Predictions of a model fitted to DFT for real and hypothetical materials:

formula	theory	remark	formation energy [eV/atom]
amorphous As54Bi43S3	ML-r²SCAN+rVV10	a learned potential made the glass	0.0
bismuth aluminum tellurium oxide glass (Al/(Bi+Al+Te) = 0.44, Te/(Bi+Al+Te) = 0.09)	ML-r²SCAN+rVV10	a learned potential made the glass	-2.1
Ge-Hf-O glass (cation ratio Ge:Hf = 88:12)	ML-r²SCAN+rVV10	a learned potential made the glass	-1.9
S-Sb-Te glass (33 at.% Sb and 16 at.% Te, balance S)	ML-r²SCAN+rVV10	a learned potential made the glass	-0.1
Se-Si glass (18 at.% Si, balance Se)	ML-r²SCAN+rVV10	a learned potential made the glass	-0.2
germanium hafnium gallium oxide glass (Hf/(Ge+Hf+Ga) = 0.24, Ga/(Ge+Hf+Ga) = 0.11)	ML-r²SCAN+rVV10	a learned potential made the glass	-2.2
amorphous Si58Ni42 oxide	ML-r²SCAN+rVV10	a learned potential made the glass	-2.6
Fe-B-P glass (33 at.% B and 12 at.% P, balance Fe)	ML-r²SCAN	a learned potential made the glass	-0.1
titanium niobium oxide glass (Nb/(Ti+Nb) = 0.33)	ML-r²SCAN+rVV10	a learned potential made the glass	-3.1
boron hafnium oxide glass (Hf/(B+Hf) = 0.36)	ML-r²SCAN+rVV10	a learned potential made the glass	-3.0
tin tantalum oxide glass (Sn0.78Ta0.22O2.11)	ML-r²SCAN+rVV10	a learned potential made the glass	-2.0
indium silicon hafnium tantalum oxide glass (Si/(In+Si+Hf+Ta) = 0.17, Hf/(In+Si+Hf+Ta) = 0.16, Ta/(In+Si+Hf+Ta) = 0.09)	ML-r²SCAN+rVV10	a learned potential made the glass	-2.5
Te-Ge-S glass (46 at.% Ge and 6 at.% S, balance Te)	ML-r²SCAN+rVV10	a learned potential made the glass	0.0
Se-S-In glass (13 at.% S and 2 at.% In, balance Se)	ML-r²SCAN+rVV10	a learned potential made the glass	0.1
lutetium tantalum zirconium oxide glass (Lu0.81Ta0.11Zr0.08O1.65)	ML-r²SCAN+rVV10	a learned potential made the glass	-3.7
silicon lithium aluminum oxide glass (Si0.87Li0.1Al0.03O1.835)	ML-r²SCAN+rVV10	a learned potential made the glass	-3.0